Estimates from a network trained on simulations for known or invented materials (not simulated directly):

With ML-r2SCAN+rVV10, we obtain for orthorhombic Sr$_{2}$Nb$_{2}$O$_{7}$(010) on an orthorhombic BaGeO$_{3}$(001) substrate (remark: this method failed a lab check) a W$_{sep}$ of 0.74 J/m^2.

Calculations on monoclinic Sn(CO$_{3}$)$_{2}$ (P2$_{1}$/c) with ML-HSE06 yield a high-frequency relative permittivity of 2.76.